Machine-learning estimates, not calculations

Ta2C(01-11) deposited on InS(010) / estimated r²SCAN+rVV10 (remark: this method failed a lab check: work of separation) / ideal work of separation 2.71 J m⁻²
Pm-3m SrHg(110) on Fm-3m NiSi2(111) / estimated r²SCAN+rVV10 / ideal work of separation 1.89 J m⁻²
TaN(10-10) (P-6m2) deposited on Sr3Sn2O7(100) / estimated r²SCAN+rVV10 (remark: this method failed a lab check: work of separation) / ideal work of separation 1.22 J m⁻²
Sb2S3(100) deposited on Si3Ge(110) [diamond structure (100)] / estimated r²SCAN+rVV10 / ideal work of separation 1.04 J m⁻²
InP(100) deposited on NiCl2(0001) / estimated r²SCAN+rVV10 / ideal work of separation 0.26 J m⁻²
Im-3m Mo(100) on Pm-3m PrHg(100) / estimated r²SCAN+rVV10 / ideal work of separation 3.23 J m⁻²
TaB2(10-11) deposited on TiB(210) / estimated r²SCAN+rVV10 / ideal work of separation 3.81 J m⁻²
PbSe(110) deposited on Si(110) / estimated r²SCAN+rVV10 / ideal work of separation 1.23 J m⁻²